Surrogate-model predictions

At the ML-predicted HSE06 level, Ga on Ge's site next to Sc on Ge's site in rutile GeO2 shows a binding energy (Fermi level at mid-gap) of -0.41 eV.
At the estimated HSE06 level, a complex of one In atom in place of a host C atom and a vacancy on the C sublattice at nearest-neighbour separation in 4H-SiC (space group P63mc) shows a binding energy when E_F lies at the conduction band's bottom of 1.56 eV.
At the estimated HSE06 level, the K_Hf substitutional defect adjacent to a single Lu atom replacing Hf in polar orthorhombic HfO2 (remark: shallow levels aren't counted) shows a transition level above valence band (-1/-2) of 1.22 eV.
At the ML-r2SCAN level, Ti atom at an interstitial site carrying total charge 0 in AlN (wurtzite) shows an energy barrier for diffusion (excluding formation) of 1.58 eV.
According to ML-estimated HSE06, the P_In-Cu_i pair in zinc-blende InP (remark: shallow levels aren't counted) has a +3/+1 level relative to the VBM of 0.39 eV.
According to surrogate HSE06, W in place of one Ga atom beside Hf replacing a Ga atom in wurtzite GaN (remark: shallow levels aren't counted) has a E(+4/+3) − E_VBM of 0.71 eV.
According to estimated HSE06, Ba in place of one Ga atom next to substitutional Ca on the Ga sublattice in monoclinic Ga2O3 (remark: shallow levels aren't counted) has a -1/-2 level relative to the VBM of 1.79 eV.
At the surrogate HSE06 level, sulfur at a carbon site next to interstitial chlorine in diamond (C) (remark: shallow levels aren't counted) shows a +1/0 thermodynamic level (from VBM) of 3.41 eV.
According to estimated HSE06, substitutional Te on the As sublattice beside Si on the As site in zinc-blende GaAs has a binding energy of the 0 complex of 0.28 eV.
At the ML-predicted HSE06 level, boron substituting for indium next to a Ca_Zn substitution in crystalline InGaZnO4, with Ga and Zn ordered in rows (remark: shallow levels aren't counted) shows a transition level above valence band (+2/+1) of 0.05 eV.
According to surrogate HSE06, Ca on In's site next to Zn on In's site in cubic In2O3 has a binding energy (positive if they attract) (between neutral defects) of 1.09 eV.
At the surrogate HSE06 level, Zn on Sn's site next to interstitial Fe in rutile SnO2 (remark: shallow levels aren't counted) shows a ε(+1/0) referenced to the valence band edge of 1.63 eV.
At the ML-estimated HSE06 level, the Sc_Mg substitutional defect immediately neighbouring In on the Mg sublattice in rock-salt MgO shows a neutral-state association energy of 0.4 eV.
At the ML-HSE06 level, a H_i interstitial beside a Na atom occupying an Al site in alpha-Al2O3 (space group R-3c) (remark: shallow levels aren't counted) shows a location of ε(-1/-3) above the valence band edge of 6.52 eV.
According to ML-HSE06, the P_O-Sc_Zr complex in monoclinic ZrO2 has a binding energy associated with P_O(-1) + Sc_Zr(-1) → P_O–Sc_Zr(-2) of -0.14 eV.
At the estimated r2SCAN level, migration of interstitial Ca in CdTe (space group F-43m) (zinc-blende, charge +2) shows a hopping barrier for long-range diffusion of 0.94 eV.
At the surrogate HSE06 level, beryllium substituting for silicon paired with interstitial carbon in silicon shows a complex binding energy, Be_Si(-2) + C_i(+1) → Be_Si–C_i(-1) of 1.86 eV.
At the ML-estimated HSE06 level, the Al_Si-Zr_Si complex in β-Si3N4 shows a stabilization energy of the pair in Al_Si(-1) + Zr_Si(0) → Al_Si–Zr_Si(-1) of -0.03 eV.
According to surrogate r2SCAN, S atom at an interstitial site in the +2 charge state in GaP (zinc-blende) has a rate-limiting migration barrier of 1.41 eV.
According to ML-HSE06, the nearest-neighbour pair of the F-on-O substitution and Sr at a site normally held by La in hexagonal La2O3 (space group P-3m1) has an equilibrium binding energy at mid-gap of 0.27 eV.
According to ML-r2SCAN, Br_i [+1] in AlAs (zinc-blende) has a migration barrier of 1.3 eV.
At the surrogate HSE06 level, the Sc-on-Si substitution as a nearest neighbour of Y on the Si sublattice in alpha-quartz SiO2 (space group P3221) shows an equilibrium binding energy at the conduction band's bottom of -1 eV.
At the estimated r2SCAN level, the Sb interstitial carrying total charge +1 in BAs (space group F-43m) (zinc-blende) shows a long-range migration barrier of 1.77 eV.
At the ML-estimated HSE06 level, interstitial Si in charge state +4 in fluorite CaF2 shows a migration barrier of 2.45 eV.